WNaO6 (P-1) / ML-r2SCAN+U / formation enthalpy: -1.4 eV/atom
Pd2Cr2Zr3Hf (Fd-3m) / ML-r²SCAN / formation enthalpy: -0.2 eV/atom